Estimates, from a fitted model

S2Au2O7; ML-estimated optical dielectric constant; 3.3
> what's the room-temperature ML-estimated high-frequency dielectric constant of TbPdO3?
7.1
Take the ML-estimated high-frequency dielectric constant of MgAl2Se4 to be 5.3.